Rough figures, taken from calculations and perturbed at random.

The short answer is that the approximate r²SCAN+rVV10 unrelaxed work of separation W_sep for monolayer α-In2Se3 (tetrahedral In down) on VTe2 is 0.63 J m⁻².
Approximate HSE06 hybrid DFT puts the [1 0 0] migration barrier for S_i migration in ordered ferroelectric Hf0.5Zr0.5O2 (q=+2) at 1.0 eV.
Using approximate HSE06 hybrid DFT, we find that the ΔE_seg (bulk Si → interface) for bismuth substituted for germanium or silicon at the interface of Ge grown on Si(001) (incorporated dose: 1.69x10^14 at/cm2) is about 0.03 eV.
Evaluating the unrelaxed work of separation for Pt3Os on an a-HfO2 substrate (remark: a learned potential made the glass) with approximate r2SCAN meta-GGA gives about 1.01 J m⁻².
The approximate r²SCAN+rVV10 functional places the work of separation (WoS) for Ni(111) on Sr-ended SrZrO3(101) (orthorhombic perovskite structure) (remark: this method failed a lab check: a work of adhesion's change between two substrates) at 1.56 J m⁻².
When substitutional Fe on the Al or Ga site at the Al0.25Ga0.75N/GaN(0001) heterointerface (incorporated dose: 2.85x10^14 at/cm2) is treated with approximate r2SCAN meta-GGA, the impurity energy difference (Al0.25Ga0.75N bulk minus GaN bulk) is 0.05 eV.
Modelling a hafnium–zirconium defect pair (Hf_Al–Zr_Al) in α-alumina (R-3c) with approximate HSE06 hybrid DFT, one finds that the complex binding energy for (Hf_Al-Zr_Al)⁻¹ formed from Hf_Al⁰ + Zr_Al⁻¹ (positive = bound) is 2.06 eV.
We report the approximate r2SCAN meta-GGA Eb(sol–vac) (attraction positive) for Re migration by the vacancy mechanism in Ag (Fm-3m, fcc, on Ag's site, paired with a vacancy of Ag) (remark: The lowest form has the vacancy as far from the guest as the definition allows, so they may repel, and be kept together only by the definition) as 0.04 eV.
With exchange and correlation described by approximate HSE06 hybrid DFT, the 3D migration barrier for W_i migration in bixbyite indium oxide (q=+4) (remark: In r2SCAN a form with the displaced host atom further from the guest, or the host further rearranged, lies up to 1.2 eV below the lowest compact form; If the spin changes on the way, to 2 unpaired electrons, the barrier in r2SCAN could be as low as 1.58 eV; If the spin changes on the way, to 2 unpaired electrons, the barrier in HSE06 could be as low as 1.50 eV) is about 2.4 eV.
For the (0/+1) charge transition level above the VBM for La on Zr's site next to interstitial H in HfZrO4 (Pc, an ordered alloy), the approximate HSE06 hybrid DFT value is about 0.79 eV.
Method: approximate r2SCAN meta-GGA; property: complex binding energy for (Al_Ga-N_O)⁺³ formed from Al_Ga⁰ + N_O⁺³ (positive = bound); structure: Al on Ga's site next to N on O's site in β-Ga2O3 (C2/m) (remark: Al_Ga–N_O(+3) has rearranged away from the named sites); value: 0.06 eV.
The change in the band offsets of Si relative to Si0.75Ge0.25 obtained with approximate r2SCAN meta-GGA for Pb substituting for Ge or Si at the Si/Si0.75Ge0.25(001) interface (incorporated dose: 1.66x10^14 at/cm2) (remark: the alloy is an ordered stand-in) is about 0.01 eV.
